Machine-learning estimates, not calculations

ML-predicted HSE run on zinc blende SiGe [F-43m], silver-on-germanium substitution paired with iron at an interstitial site (Ag_Ge–Fe_i), alloy with ordered site occupancy finished: pairing energy for (Ag_Ge-Fe_i)^0 formed from Ag_Ge^- + Fe_i^+ (positive if bound) = 0.95 eV
estimated HSE run on monoclinic HfO2, calcium-on-hafnium substitution paired with a calcium-on-hafnium substitution (Ca_Hf–Ca_Hf) finished: pairing energy for n-type limit, EF = Ec (positive if bound) = -0.78 eV
ML-predicted HSE run on alpha-quartz SiO2 [P3221], C on Si's site next to interstitial Li finished: pairing energy for (C_Si-Li_i)^2- formed from C_Si^0 + Li_i^- + e⁻ (positive if bound) = 2.4 eV
ML-r²SCAN run on Si [Fd-3m], Re migration by the interstitial mechanism, diamond-cubic, charge +1 finished: migration barrier = 1.53 eV
surrogate HSE run on HfZrO4 [Pc], barium-on-hafnium substitution paired with a tungsten-on-hafnium substitution (Ba_Hf–W_Hf), alloy with ordered site occupancy finished: pairing energy for (Ba_Hf-W_Hf)^4- formed from Ba_Hf^2- + W_Hf^2- (positive if bound) = -0.27 eV
ML-HSE run on C [Fd-3m], Ge on C's site next to interstitial N finished: pairing energy for (Ge_C-N_i)^0 formed from Ge_C^0 + N_i^0 (positive if bound) = 0.1 eV
ML-HSE run on tetragonal SrTiO3 [I4/mcm], phosphorus-on-oxygen substitution paired with a scandium-on-strontium substitution (P_O–Sc_Sr) (remark: shallow levels aren't counted) finished: (8+/6+) charge transition level above the VBM = 0.99 eV
surrogate r²SCAN run on InP, vacancy-assisted diffusion of substitutional cadmium on indium sites, net charge -4 finished: migration barrier = 1.82 eV
ML-predicted r²SCAN run on BN [F-43m], migration of the gold interstitial, zinc-blende, singly negative finished: migration barrier = 3.02 eV
ML-HSE run on rhombohedral LaAlO3 [R-3c], phosphorus-on-oxygen substitution paired with hydrogen at an interstitial site (P_O–H_i) finished: pairing energy for (P_O-H_i)^2- formed from P_O^- + H_i^- (positive if bound) = 0.17 eV
ML-HSE run on m-ZrO2, chlorine-on-oxygen substitution paired with a tungsten-on-zirconium substitution (Cl_O–W_Zr) (remark: shallow levels aren't counted) finished: (3+/2+) charge transition level above the VBM = 2.72 eV
ML-estimated HSE run on GaN, manganese-on-gallium substitution paired with copper at an interstitial site (Mn_Ga–Cu_i) finished: pairing energy for (Mn_Ga-Cu_i)^3+ formed from Mn_Ga^+ + Cu_i^2+ (positive if bound) = -0.21 eV
surrogate HSE run on ZnO, cadmium-on-zinc substitution paired with a molybdenum-on-zinc substitution (Cd_Zn–Mo_Zn) finished: pairing energy for (Cd_Zn-Mo_Zn)^2+ formed from Cd_Zn^0 + Mo_Zn^2+ (positive if bound) = 0.13 eV
estimated HSE run on Ge, fluorine at an interstitial site paired with sodium at an interstitial site (F_i–Na_i) finished: pairing energy for (F_i-Na_i)^0 formed from F_i^- + Na_i^+ (positive if bound) = 0.53 eV
estimated HSE run on InGaZnO4 [P2/m], rhenium-on-gallium substitution paired with a silicon-on-indium substitution (Re_Ga–Si_In), alloy with ordered site occupancy (remark: shallow levels aren't counted) finished: (2+/+) charge transition level above the VBM = 2.61 eV
ML-r²SCAN run on GaP [F-43m], Si migration by the interstitial mechanism, zinc-blende, charge 0 finished: migration barrier = 0.76 eV